Surrogate-model predictions

Au(111) deposited on AlInP$_{2}$(100) [zincblende (110)]
functional: estimated r2SCAN+rVV10
remark: this method failed a lab check: work of separation
work of separation: 1.44 J/m²

Ti$_{5}$Si$_{3}$(10$\bar{1}$1) deposited on MnTe(0001)
functional: estimated r2SCAN+rVV10
remark: this method failed a lab check: work of separation
work of separation: 1.69 J/m²

V$_{3}$Ge(100) deposited on TaSb$_{2}$(10$\bar{1}$)
functional: estimated r2SCAN+rVV10
work of separation: 2.26 J/m²

C2/c Cu6Sn5(001) on Fm-3m LiCl(100)
functional: estimated r2SCAN+rVV10
remark: this method failed a lab check: work of separation
work of separation: 0.37 J/m²